Calculated results with some random noise added

approximate HSE06 predicts that a complex of La occupying one Zr site and the Nb-on-Zr substitution at nearest-neighbour separation in monoclinic ZrO2 has a ε(0/-1) above the valence band maximum of 3.97 eV.

approximate HSE06 predicts that a complex of a vacant O site and W at a site normally held by Hf at nearest-neighbour separation in monoclinic HfO2 has a fixed-charge binding energy (q = -2) of 1.15 eV.

approximate HSE06 predicts that substitutional Ca on the Al site adjacent to the Zn_Al substitutional defect in α-Al2O3 (R-3c) (remark: the host may rearrange around Ca_Al–Zn_Al(+2); the host may rearrange around Ca_Al–Zn_Al(+1)) has a transition level above valence band (+2/+1) of 0.1 eV.

approximate HSE06 gives an empty O lattice site directly beside a single S atom replacing O in β-Ga2O3 a binding energy (positive if they attract) (S_O(0) + v_O(+2) → S_O–v_O(+2)) of 1.22 eV.